| Crystal | Symmetry | Method | Percentage of solar radiation absorbed by an opaque slab [%] |
|---|---|---|---|
| K3La4VSi3Ge3 | C2/m | ML-DFT-r2SCAN | 57.3 |
| BaSr$_{2}$La$_{2}$Zn$_{4}$As$_{2}$Au | P3, No. 143 | ML-DFT-r2SCAN | 53.1 |
| Ba$_{2}$ZnAl$_{2}$ | C2/m, No. 12 | ML-DFT-r2SCAN | 48.5 |
| LaRuAl11 | C2/m | ML-DFT-r2SCAN | 27.5 |
| Cd3Bi3Sb2As | I212121 | ML-r2SCAN+rVV10 | 53.1 |
| Zr2Sc2Sb2As | I4/mmm | ML-r2SCAN+rVV10 | 51.9 |
| SnNb$_{4}$Se$_{8}$ | C2/m, No. 12 | ML-r2SCAN+rVV10 | 63.9 |
| YScPdCu | Pmmm, No. 47 | ML-DFT-r2SCAN | 39.0 |
| ZrAu$_{4}$Zn$_{3}$ | R-3m, No. 166 | ML-DFT-r2SCAN | 33.2 |
| La$_{4}$Ag$_{3}$Pt$_{12}$Rh$_{3}$ | P-3m1, No. 164 | ML-DFT-r2SCAN | 37.7 |
| Ti$_{4}$Fe$_{4}$Si$_{7}$ | I4/mmm, No. 139 | ML-DFT-r2SCAN | 46.2 |
| Ta$_{12}$BSbAs$_{4}$ | Fm-3m, No. 225 | ML-DFT-r2SCAN | 41.1 |
| Sc$_{2}$Rh$_{3}$In | P-3m1, No. 164 | ML-DFT-r2SCAN | 43.1 |
| VZn$_{2}$Ag$_{10}$Pt$_{5}$ | I4/mcm, No. 140 | ML-DFT-r2SCAN | 32.6 |
| BaCaCu2P4 | Amm2 | ML-DFT-r2SCAN | 49.8 |
| Sr$_{2}$TaPt$_{4}$Sn$_{3}$ | P-4m2, No. 115 | ML-DFT-r2SCAN | 45.7 |
| LaMg$_{2}$Au$_{4}$In | R-3m, No. 166 | ML-DFT-r2SCAN | 33.0 |
| La$_{4}$RhPtTe$_{2}$ | P2/m, No. 10 | ML-r2SCAN+rVV10 | 60.1 |
| Y$_{2}$La$_{2}$PdFe$_{2}$ | Pmm2, No. 25 | ML-DFT-r2SCAN | 42.3 |
| LaAg8Ga4 | I4/mmm | ML-DFT-r2SCAN | 29.5 |
| Pt4LaTm3Se8 | R-3m | ML-r2SCAN+rVV10 | 63.5 |
| Ti$_{3}$TaN | C2/m, No. 12 | ML-DFT-r2SCAN | 41.7 |
| LiPd$_{2}$P | Fm-3m, No. 225 | ML-DFT-r2SCAN | 32.7 |
| Hf$_{2}$Zr$_{6}$AlZn$_{2}$Cu$_{7}$Ru$_{2}$ | P-1, No. 2 | ML-DFT-r2SCAN | 41.6 |